Predictions of a model fitted to DFT for materials that may not exist:

crystal  symmetry  functional  ΔE to next CB (same spin) [eV]
Ac2Ce2GaRhO12  P-1, #2  ML-r2SCAN  0.06
Rb4Cs2Fe2O5  C2/m, #12  ML-r2SCAN+U  0.68
MgMnV5Ru3O13  C2/c, #15  ML-r2SCAN+U  0.01
Rb2CrCd3IrCl14  R-3, #148  ML-r2SCAN+rVV10  0.02
Pu(MgH4)3  P2221, #17  ML-r2SCAN  0.03
LuPuO4  P4/mmm, #123  ML-r2SCAN+U  0.21
MnThF6  P-31m  ML-r2SCAN+U+rVV10  0.04
NiYFePbO6  Pc, #7  ML-r2SCAN+U  0.51
Rb4Ru2Br3ClF8  P21/c, #14  ML-r2SCAN+rVV10  0.01
MgMoF5  P21/c, #14  ML-r2SCAN+U+rVV10  0.07
V3Sb(PO4)4  Pm, #6  ML-r2SCAN+U  0.15
Cu4O(VO4)2  Pnma, #62  ML-r2SCAN  0.00